# Properties predicted by machine learning for possibly hypothetical materials

Task: estimate the ML-r2SCAN+rVV10 with HSE06 band edges result for TiAl(101) on YTaO4(010) (M′-fergusonite structure).
Answer: Schottky barrier to the conduction band 1.0 eV

Q: What does ML-DFT-HSE06 give for the (001) SrP<sub>2</sub> surface [P4<sub>3</sub>2<sub>1</sub>2] (from the bulk band edges)?
A: The E<sub>vac</sub> − E<sub>VBM</sub> is 3.8 eV.

Q: What does ML-DFT-r2SCAN give for Na<sub>4</sub>UMo<sub>4</sub>C<sub>16</sub> [I4<sub>1</sub>/a]?
A: The predicted band-gap energy is 0.0 eV.

Task: estimate the ML-r2SCAN+rVV10 result for Ag2Rb2Se4U [P63mc].
Answer: m<sub>e</sub>* 7 m0